Surrogate-model predictions for materials that may not exist (not calculations).

[ML-r²SCAN+U on a learned potential's paths] monoclinic nickel arsenate in P2_1/c, monoclinic, migration of the nickel vacancy, ion charge: 2, path: the easiest: migration barrier = 1.45 eV
[ML-r²SCAN on a learned potential's paths] orthorhombic AlInN2 in Pna2_1, orthorhombic, migration of the nitrogen vacancy, ion charge: -3, path: the easiest: migration barrier = 1.95 eV
[ML-r²SCAN on a learned potential's paths] L12 Ir3Hf, migration of the iridium vacancy, path: the easiest: migration barrier = 2.55 eV
[ML-r²SCAN on a learned potential's paths] rhombohedral AlSc2Cu3O6 in R-3c, rhombohedral, migration of the aluminum vacancy, ion charge: 2, path: the easiest: migration barrier = 2.12 eV
[ML-r²SCAN on a learned potential's paths] VAs in I41md, As migration by the interstitial mechanism, path: the easiest: migration barrier = 0.48 eV
[ML-r²SCAN on a learned potential's paths] orthorhombic Al8Zn3Ca3 in Immm, orthorhombic, migration of the zinc vacancy, path: the easiest: migration barrier = 0.99 eV
[ML-r²SCAN on a learned potential's paths] tetragonal ScGaP2 in P4/mmm, tetragonal, migration of the phosphorus vacancy, path: the easiest: migration barrier = 0.80 eV
[ML-r²SCAN on a learned potential's paths] Sr2Au in C2/m, Au migration by the vacancy mechanism, path: the easiest: migration barrier = 1.22 eV
[ML-r²SCAN on a learned potential's paths] wurtzite-stannite MnCu2SiS4, migration of the copper vacancy, ion charge: 1, path: the easiest: migration barrier = 0.81 eV
[ML-HSE06 on a learned potential's paths] hexagonal cadmium sulfide in P6_2, hexagonal, migration of the sulfur vacancy, ion charge: -2, path: the easiest: migration barrier = 1.09 eV
[ML-r²SCAN+U on a learned potential's paths] orthorhombic AlFe2ScBa2O7 in Ima2, orthorhombic, migration of the barium vacancy, ion charge: 2, path: the easiest: migration barrier = 1.47 eV
[ML-r²SCAN on a learned potential's paths] hexagonal PtYP in P6_3/mmc, hexagonal, migration of the platinum vacancy, path: the easiest: migration barrier = 1.80 eV
[ML-HSE06 on a learned potential's paths] monoclinic GaSnLiSe3 in Cm, monoclinic, migration of the lithium vacancy, ion charge: 1, path: the easiest: migration barrier = 0.58 eV
[ML-r²SCAN on a learned potential's paths] monoclinic Hf2Sr3O7 in C2, monoclinic, strontium hopping between interstitial positions, ion charge: 2, path: the easiest: migration barrier = 1.02 eV
[ML-r²SCAN on a learned potential's paths] cubic Au4Ti3Zr in Pm-3m, cubic, migration of the gold vacancy, path: the easiest: migration barrier = 0.82 eV
[ML-r²SCAN+rVV10 on a learned potential's paths] tetragonal AlGaAs2 in I4_1/a, tetragonal, migration of the aluminum vacancy, ion charge: 3, path: the easiest: migration barrier = 1.55 eV
[ML-HSE06 on a learned potential's paths] monoclinic HoCu2S3 in Pc, monoclinic, migration of the copper vacancy, ion charge: 1, path: the easiest: migration barrier = 0.63 eV
[ML-HSE06 on a learned potential's paths] monoclinic Sr5P8 in C2/m, monoclinic, migration of the strontium vacancy, ion charge: 2, path: the easiest: migration barrier = 1.43 eV
[ML-r²SCAN on a learned potential's paths] orthorhombic CrTaHf in Imma, orthorhombic, chromium hopping between interstitial positions, path: the easiest: migration barrier = 0.43 eV
[ML-HSE06 on a learned potential's paths] tetragonal VNb4Te4 in I4/m, tetragonal, migration of the vanadium vacancy, ion charge: 3, path: the easiest: migration barrier = 2.15 eV
[ML-r²SCAN+rVV10 on a learned potential's paths] trigonal SnTl10Y2Te13 in P-3, trigonal, tellurium hopping between interstitial positions, path: the easiest: migration barrier = 0.59 eV
[ML-HSE06 on a learned potential's paths] NaLa3Pd2O7 in P21/m, La migration by the interstitial mechanism, charge: 2, path: the easiest: migration barrier = 2.04 eV
[ML-r²SCAN on a learned potential's paths] C6H12O12·2H2O in P-1, O migration by the interstitial mechanism, charge: 2, path: the easiest: migration barrier = 0.62 eV
[ML-r²SCAN on a learned potential's paths] hexagonal AlHf2N in P6_3/mmc, hexagonal, migration of the nitrogen vacancy, path: the easiest: migration barrier = 3.43 eV
[ML-HSE06 on a learned potential's paths] ScAlO3 in Cmcm, Al migration by the interstitial mechanism, charge: 2, path: the easiest: migration barrier = 1.55 eV
[ML-HSE06 on a learned potential's paths] monoclinic Al7InN8 in Cm, monoclinic, migration of the nitrogen vacancy, ion charge: -3, path: the easiest: migration barrier = 2.67 eV
[ML-r²SCAN+rVV10 on a learned potential's paths] hexagonal Al5Rb3K2Te10 in P-6, hexagonal, rubidium hopping between interstitial positions, ion charge: 1, path: the easiest: migration barrier = 0.36 eV
[ML-HSE06 on a learned potential's paths] trigonal HfGe2N4 in P-3m1, trigonal, germanium hopping between interstitial positions, ion charge: 2, path: the easiest: migration barrier = 1.25 eV
[ML-r²SCAN on a learned potential's paths] pyrochlore lanthanum cerate, migration of the lanthanum vacancy, ion charge: 3, path: the easiest: migration barrier = 2.38 eV
[ML-r²SCAN on a learned potential's paths] tetragonal Al3Mn in I4/mmm, tetragonal, migration of the aluminum vacancy, path: the easiest: migration barrier = 0.56 eV
[ML-HSE06 on a learned potential's paths] monoclinic silver metasilicate in P2_1/c, monoclinic, migration of the silver vacancy, ion charge: 1, path: the easiest: migration barrier = 0.20 eV
[ML-r²SCAN on a learned potential's paths] trigonal TaCa3Si2B3O14 in P321, trigonal, migration of the silicon vacancy, ion charge: 2, path: the easiest: migration barrier = 2.07 eV